Rough figures, taken from calculations and perturbed at random

Crystal  Symmetry  System  Method  Result
GaAs  -  complex formed by a Si atom occupying an As lattice site and a Be atom occupying a Ga lattice site (Si_As–Be_Ga)  approximate HSE06  binding energy (positive if they attract) (Be_Ga(-1) + Si_As(-1) → Be_Ga–Si_As(-2)) -0.35 eV
4H-SiC  P63mc  Ga on Si's site next to O on C's site  approximate HSE06  binding energy (positive if they attract) (Fermi level at the valence band's top) 1.61 eV
cubic Y2O3  Ia-3  Hf on Y's site next to Si on Y's site  approximate HSE06  binding energy (positive if they attract) (between neutral defects) 1.49 eV
Si2N2O  Cmc21  B on Si's site next to O on N's site  approximate HSE06  binding energy (positive if they attract) (Fermi level at the valence band's top) 0.5 eV